Estimates for ideal, clean interfaces

With ML-estimated r²SCAN+rVV10, we obtain for Pnma PbBr2(100) on P63mc AlN(10-10) a W_sep of 0.71 J/m2.